Estimates from a network trained on simulations (not calculations):

ML-HSE predicts that Gd on In's site in In6TeO12 (space group R-3) (remark: further charges may be stable; 4f levels left out) has a trap level Et − Ev (+/0) of 0.47 eV.